ML-r2SCAN predicts that Pd4Zn17Ti4HfCa6 in Cmc2_1 has a resistivity times mean free path of 29.3 ×10⁻¹⁶ Ω m².
ML-r2SCAN predicts that Au3Ag3Zn7Ti5 in Amm2 has a resistivity times mean free path of 24.5 ×10⁻¹⁶ Ω m².